Machine-learning estimates, not calculations

Formula, Method, Work of separation W_sep [J m-2]
Ru2Si (100) on top of WN (10-10), ML-predicted r2SCAN+rVV10, 2.81